Estimated by a model fitted to DFT

Cd replacing a Si atom paired with substitutional Zr on the Si sublattice in α-quartz SiO2 was studied in ML-HSE06 (remark: shallow levels aren't counted), where its ε(0/-1) above the valence band maximum equals 2.27 eV.

Ge on Si's site next to interstitial Fe in 4H-SiC was studied in ML-HSE06 (remark: shallow levels aren't counted), where its +2/+1 level relative to the VBM equals 0.36 eV.